# Learned estimates of DFT results for real and hypothetical materials (not simulated directly)

With ML-HSE, we obtain for the NaSmP2S6(001) surface [No. 14] (from the bulk band edges) (remark: 4f levels left out) an ionization potential of 7.05 eV. With ML-HSE, we obtain for the Rb2S2(10-10) surface [No. 189] (from the bulk band edges) an ionization potential of 3.91 eV. With ML-HSE, we obtain for the GaRhF6(102) surface [No. 26] (from the bulk band edges) an ionization potential of 9.73 eV. Calculations on the (100) surface of YGe2P3S11 [P1] (from the bulk band edges) with ML-r2SCAN+rVV10 yield an ionization potential of 6.46 eV. Calculations on the Ba3GaO4Cl(010) surface [No. 62] (from the bulk band edges) with ML-HSE yield an ionization potential of 4.53 eV. Calculations on the GaIrSe3(01-11) surface [No. 164] (from the bulk band edges) with ML-HSE yield an ionization potential of 5.55 eV. With ML-HSE, we obtain for the (0001) surface of YAlMoO6 [P-31c] (from the bulk band edges) an ionization potential of 8.16 eV. Calculations on the (130) surface of BeAlScTe3 [Cmcm] (from the bulk band edges) with ML-r2SCAN+rVV10 yield an ionization potential of 4.44 eV. With ML-r²SCAN, we obtain for the (10-12) surface of Li2MgHf2N4 [P63/mmc] (from the bulk band edges) an ionization potential of 3.95 eV. With ML-r²SCAN, we obtain for the (10-13) surface of AgScMo2O8 [P-3m1] (from the bulk band edges) an ionization potential of 7.68 eV. Calculations on the (102) surface of TbZnPO [P4/nmm] (from the bulk band edges) with ML-r²SCAN (remark: 4f levels left out) yield an ionization potential of 4.26 eV. Calculations on the SiS2(001) surface [No. 2] (from the bulk band edges) with ML-r²SCAN yield an ionization potential of 6.59 eV.